Formula, Symmetry, System, Functional, Remark, Result
"interface of ZnCdSe (Zn content 18.75%) with InAlAs (In content 50%), coherently strained to (001)-oriented InP", -, -, ML-HSE06+SOC, this method failed a lab check, electron barrier from the first layer into the second 0.5 eV
RuLa3Ca, Pmmm, (100)-oriented surface, ML-r2SCAN, -, work function 2.6 eV
BiAsS3, P21/c, -, "ML-HSE06, on the structure from r²SCAN", -, electronic permittivity in HSE06 9
SrZrO3/Sr0.5Pb0.5HfO3 on KNbO3(001), -, -, an ML model of a dielectric-dependent hybrid+SOC, this method failed a lab check, hole barrier from the first layer into the second -1.2 eV
Zn5Ag5Ca2, Pmmm, -, ML-r2SCAN, -, formation energy -0.2 eV per atom
La(111) on LiTaO3(11−20), -, -, ML-r²SCAN+rVV10, this method failed a lab check, work of separation 2.0 J/m²
Ir2Mg3As2, Cmcm, (112)-oriented surface, ML-r2SCAN, -, work function 4.1 eV
Tl16H11BrO2, Cmce, -, ML-r²SCAN+rVV10, -, formation energy -0.2 eV per atom
Cmmm Ta5B6(010) on Immm RbO(011), -, -, ML-r²SCAN+rVV10 with HSE06 band edges, this method failed a lab check, electron barrier 2.7 eV
Ti2TaRh, P4/mmm, -, ML-r2SCAN, -, estimated band gap 0.0 eV
PdSrLiF6, C2, -, ML-evGW0, -, estimated band gap 4.8 eV
AuYSi, P6_3/mmc, (10-14)-oriented surface, an ML model of the study of adsorption in HSE06 (starting from r²SCAN's structures), -, adsorption energy of CO by HSE06 -1.2 eV
Al3Sc6I2ClO12, P-1, -, ML-r2SCAN, -, static dielectric constant 12
AlAcLi2Se4, I-42m, -, ML-DD-RSH-CAM with spin-orbit coupling, -, estimated band gap 3.2 eV
Fe5Ge3, Cmcm, -, ML-r2SCAN, without LO-TO splitting, highest zone-center phonon frequency 318 cm⁻¹
InBi2Se4I, Cmcm, -, ML-r2SCAN, -, electronic permittivity by r2SCAN 10
Sc4IrAl12, Im-3m, (321) surface, ML-r2SCAN, -, work function 4.1 eV
I4/mmm Ba2PbO4(110) on P-3m1 SnS2(0001), -, -, ML-r²SCAN+rVV10 with HSE06 band edges, -, valence offset (film less substrate) 0.7 eV
Y2O3, Ia-3, Mg-for-Y substitution, ML-PBE0, further charges may be stable, transition level above valence band (0/-1) 1.5 eV
La5As4, Pnma, -, ML-r2SCAN, -, plasma frequency 1.5 eV
"amorphous Co–Fe–Mo (80 at.% Co, 15 at.% Fe and 5 at.% Mo)", -, -, ML-r2SCAN, a learned potential made the glass; the modulus is about 15% above a fully relaxed glass's, Young's modulus 163 GPa
Rh3MnNa3S8, R-3m, -, ML-r2SCAN, -, electronic permittivity 10
RhNi2Mo, Amm2, -, ML-r2SCAN, -, estimated band gap 0.0 eV
ordered Ti5Al2.625Ga0.375, P-31m, "Al_Ti–Ti_Al double antisite, charge: 0", ML-r2SCAN, -, energy to exchange two nearby atoms 0.3 eV